A machine-learned model estimated all of the following values to approximate the stated functional; they are not calculations or measurements. Some random noise has been added.

The short answer is that the ML-predicted HSE binding energy of the complex (> 0 is attractive) for neutral pair from neutral constituents for Mg_Si-Ti_Si in elemental silicon is 1.25 eV.
ML-predicted HSE binding energy (neutral defects, isolated defects minus complex) for the Sc(i)–Ba(Ge) pair in zincblende SiGe (an ordered alloy): about 3.1 eV.
With the ML-predicted HSE functional, the binding energy (positive if they attract) (between neutral defects) for the complex formed by carbon at an interstitial site and bromine at a substitutional site in diamond cubic silicon works out to about 1.8 eV.
Result for diamond cubic elemental silicon containing Hf at an interstitial site attached to a single Mg3V defect (remark: all defects neutral), ML-predicted HSE level, stepwise interstitial binding energy: 1.9 eV.
For the binding energy (positive if they attract) (between neutral defects) for the complex formed by a Pt interstitial defect and a Pt interstitial defect in diamond-cubic germanium, the ML-predicted HSE value is 0.88 eV.
The entry for a cluster of four Al substituted next to a vacancy in diamond cubic Si with an interstitial Cu atom attached (remark: all defects neutral) records the ML-predicted HSE interstitial trapping energy as about 1.9 eV.
We report the ML-predicted HSE association energy for neutral defects (positive means attraction) for a complex of a substitutional scandium atom and the lithium interstitial (Sc_Si–Liᵢ) in elemental silicon as about 1.2 eV.
Within the ML-predicted HSE approximation, the interstitial-to-cluster binding energy for a complex of one vacancy and one B on adjoining lattice sites in diamond cubic Si with an interstitial Ag atom attached (remark: all defects neutral) takes the value 4.4 eV.
ML-predicted HSE puts the pair binding energy (neutral defects, positive = bound) for S_Ge–Cuᵢ in zinc blende SiGe (F4̄3m, chemically ordered alloy) at 1.3 eV.
The ML-predicted HSE functional places the pairing energy for neutral pair from neutral constituents (positive if bound) for the Mn_{i}-Ba_{Ge} complex in diamond-cubic Ge (Fd-3m) at 2.5 eV.
With the ML-predicted HSE functional, the overall binding energy for the Se2V complex in diamond cubic Si (Fd-3m) (remark: all defects neutral) works out to 5.24 eV.
System: interstitial Co next to interstitial Cr in diamond cubic Si (Fd-3m); functional: ML-predicted HSE; binding energy (positive if they attract) (between neutral defects): 1.4 eV.
Result for Ga on Si's site next to interstitial Cl in diamond cubic Si (Fd-3m), ML-predicted HSE level, binding energy (positive if they attract) (between neutral defects): about 1.0 eV.
With exchange and correlation described by ML-predicted HSE, the binding energy of the complex (positive means attraction) for neutral pair from neutral constituents for a substitutional cobalt atom neighboring gold in an interstitial position in diamond cubic silicon (No. 227) is 2.22 eV.
Within the ML-predicted HSE approximation, the pairing energy (neutral pair from neutral constituents, positive means attraction) for the Nb(Ge)–Zr(Ge) pair in diamond-cubic Ge (Fd-3m) takes the value 2.3 eV.
Question: For the Au-Ta pair (Au_i–Ta_Si) in diamond cubic silicon, what is the pair binding energy for neutral pair from neutral constituents (positive means attraction) in ML-predicted HSE? Answer: 3.7 eV.
The ML-predicted HSE incremental interstitial binding energy for the S_i defect added to a vacancy whose nearest neighbours include four Bi in α-germanium (remark: all defects neutral) is 0.6 eV.
